Estimates for ideal, clean interfaces

{"formula": "Pnma TiSi(210) on P6/mmm YCu5(10-10)", "xc": "ML-predicted r2SCAN+rVV10", "interface separation energy [J/m²]": 2.6}
{"formula": "face-centered cubic Pd(111)/orthorhombic Cu2GeTe3(121) interface", "xc": "ML-predicted r2SCAN+rVV10", "interface separation energy [J/m²]": 2.28}
{"formula": "P63/mmc Lu(10-10) on Fm-3m TbTe(100)", "xc": "ML-predicted r2SCAN+rVV10", "interface separation energy [J/m²]": 1.57}
{"formula": "Pnma SrSnO3(001) on Pnma YScO3(001)", "xc": "ML-predicted r2SCAN+rVV10", "interface separation energy [J/m²]": 3.31}
{"formula": "hexagonal Ru(10-10)/tetragonal Ba2ZnN2(101) interface", "xc": "ML-predicted r2SCAN+rVV10", "remark": "this method failed a lab check: work of separation", "interface separation energy [J/m²]": 1.59}
{"formula": "hexagonal Ru2B3(10-12)/orthorhombic Y3Ge5(010) interface", "xc": "ML-predicted r2SCAN+rVV10", "interface separation energy [J/m²]": 3.37}
{"formula": "rutile-type IrO2(101)/orthorhombic BaCO3(100) interface", "xc": "ML-predicted r2SCAN+rVV10", "remark": "this method failed a lab check: work of separation", "interface separation energy [J/m²]": 1.23}
{"formula": "hexagonal Be(0001)/rhombohedral KLaTe2(0001) interface", "xc": "ML-predicted r2SCAN+rVV10", "remark": "this method failed a lab check: work of separation", "interface separation energy [J/m²]": 0.36}
{"formula": "hexagonal YSi2(11-20)/CaF2-type NiSi2(111) interface", "xc": "ML-predicted r2SCAN+rVV10", "interface separation energy [J/m²]": 1.5}
{"formula": "hexagonal GdInO3(10-10)/zircon-type HfSiO4(100) interface", "xc": "ML-predicted r2SCAN+rVV10", "interface separation energy [J/m²]": 1.82}
{"formula": "P-4m2 CdZnTe2(100) [zincblende (110)] on Fd-3m La2Hf2O7(110)", "xc": "ML-predicted r2SCAN+rVV10", "interface separation energy [J/m²]": 0.43}
{"formula": "Fd-3m Si(100) on R-3m NaYS2(10-14)", "xc": "ML-predicted r2SCAN+rVV10", "interface separation energy [J/m²]": 1.12}